Crystal & Space group & Theory & Predicted band-gap energy [eV] \\
\hline
Sr$_6$LaCuO$_{16}$ & Cm, no. 8 & ML-GW (G₀W₀@r²SCAN) & 3.10 \\